Machine-learning estimates, not calculations

ML-estimated r2SCAN+rVV10 run on ZrH2(112)/CaMg2Bi2(10-11) interface (remark: this method failed a lab check: work of separation) finished: ideal work of separation (W_sep) = 1.25 J/m2